Estimated by a model fitted to DFT

fluorite-type calcium difluoride in Fm-3m, #225, interstitial potassium (K_i) diffusion, 1+ charge state; estimated HSE06; migration barrier: 1.99 eV
low quartz (silicon dioxide), oxygen-site selenium complexed with a copper interstitial; ML-predicted HSE06; E_bind (positive means attraction) for Se_O⁰ + Cu_i⁺ → (Se_O-Cu_i)⁺: 0.48 eV
wurtzite GaN in P63mc, Ag on Ga's site next to Mn on Ga's site; surrogate HSE06 (remark: shallow levels aren't counted); E(2-/3-) - E_VBM: 2.82 eV
α-aluminium oxide in R-3c, #167, aluminum-site tin complexed with aluminum-site zirconium; ML-HSE06; E_bind (positive means attraction) for p-type limit, EF = Ev: -0.39 eV
zinc-blende SiGe in F-43m, Pd on Ge's site next to interstitial Mn, an ordered alloy; ML-estimated HSE06 (remark: shallow levels aren't counted); E(+/0) - E_VBM: 0.34 eV
cadmium(II) telluride, cadmium-site niobium complexed with a nitrogen interstitial; ML-predicted HSE06; E_bind (positive means attraction) for Nb_Cd⁺ + N_i⁻ → (Nb_Cd-N_i)⁰: 0.8 eV
tetragonal SrTiO3 in I4/mcm, Cd on Ti's site next to Si on Ti's site; ML-estimated HSE06; E_bind (positive means attraction) for Cd_Ti²⁻ + Si_Ti⁰ → (Cd_Ti-Si_Ti)²⁻: 0.06 eV
garnet Y3Al5O12 in Ia-3d, #230, interstitial indium (In_i) diffusion, 3+ charge state; ML-predicted r2SCAN; migration barrier: 1.06 eV
beta-trisilicon tetranitride, silicon-site carbon complexed with a beryllium interstitial; estimated HSE06; E_bind (positive means attraction) for EF = Ev + Eg/2: 2.53 eV
hafnium orthosilicate in I4_1/amd, #141, fluorine interstitial complexed with a sodium interstitial; ML-predicted HSE06 (remark: shallow levels aren't counted); E(0/2-) - E_VBM: 6.58 eV
ZrO2 in P21/c, Zn migration by the vacancy mechanism, monoclinic, on Zr's site, paired with a vacancy of Zr, charge -6; ML-r2SCAN; migration barrier: 2.07 eV
zinc-blende boron monoarsenide in F-43m, #216, interstitial gold (Au_i) diffusion, 1+ charge state; ML-predicted r2SCAN; migration barrier: 1.24 eV
bixbyite indium sesquioxide in Ia-3, #206, oxygen monovacancy complexed with an indium interstitial; ML-HSE06; E_bind (positive means attraction) for V_O⁺ + In_i⁺ → (V_O-In_i)²⁺: 0.78 eV
o-hafnium dioxide in Pca2_1, #29, hafnium-site boron complexed with oxygen-site nitrogen; surrogate HSE06 (remark: shallow levels aren't counted); E_CBM - E(3-/4-): 0.36 eV
gallium(III) phosphide, gallium-site strontium complexed with a phosphorus monovacancy; estimated HSE06; E_bind (positive means attraction) for p-type limit, EF = Ev: 2.15 eV
2H-tungsten disulphide in P6_3/mmc, #194, tungsten-site arsenic complexed with a tungsten monovacancy; ML-estimated HSE06; E_bind (positive means attraction) for p-type limit, EF = Ev: 0.4 eV
fluorite cerium(IV) oxide, oxygen-site carbon complexed with cerium-site tin; ML-estimated HSE06 (remark: shallow levels aren't counted); E_CBM - E(-/2-): 0.67 eV
gallium(III) arsenide, gallium-site carbon complexed with gallium-site magnesium; ML-estimated HSE06; E_bind (positive means attraction) for C_Ga⁺ + Mg_Ga⁻ → (C_Ga-Mg_Ga)⁰: 0.52 eV
elemental silicon, manganese interstitial complexed with a nickel interstitial; estimated HSE06; E_bind (positive means attraction) for Mn_i²⁺ + Ni_i⁰ → (Mn_i-Ni_i)²⁺: 0.22 eV
indium gallium zinc oxide in P2/m, #10, zinc-site tin complexed with a zinc monovacancy, ordered alloy structure; ML-estimated HSE06 (remark: shallow levels aren't counted); E(2+/+) - E_VBM: 0.61 eV
aluminium nitride, aluminum-site carbon complexed with aluminum-site calcium; estimated HSE06; E_bind (positive means attraction) for C_Al⁻ + Ca_Al⁻ → (C_Al-Ca_Al)²⁻: 0.34 eV
Si2N2O in Cmc21, P on O's site next to Zn on Si's site; ML-predicted HSE06; E_bind (positive means attraction) for EF = Ev + Eg/2: -0.29 eV
4H-carborundum, silicon-site nitrogen complexed with carbon-site oxygen; ML-estimated HSE06; E_bind (positive means attraction) for n-type limit, EF = Ec: 2.67 eV
β-gallia, gallium-site scandium complexed with a carbon interstitial; ML-HSE06; E_bind (positive means attraction) for Sc_Ga⁰ + C_i²⁺ → (Sc_Ga-C_i)²⁺: 0.07 eV